Estimates, from a fitted model

Columns: ML-estimated C44 [GPa]; ML-estimated highest Γ-point phonon frequency [cm⁻¹]; ML-estimated enthalpy of formation [eV/atom]; ML-estimated Debye temperature [kelvins]; ML-estimated modulus of compression [GPa]
Al₂Be₂MgSi₃ is 48 485 -0.08 570 82
Ge0.2Pd0.8 (space group Fm-3m) is 62 237 -0.38 260 174
Pt₃CaTm is 66 227 -1.1 240 138
Ag₄OS is 17 470 -0.19 160 66
Cr₅P₃ is 110 461 -0.55 530 146
Ga3Sn is 23 177 -0.04 210 55
Al₂Te₄Mn is 25 320 -0.60 200 32.7
Si₀.₆Sn₀.₄ is 53 440 0.05 360 71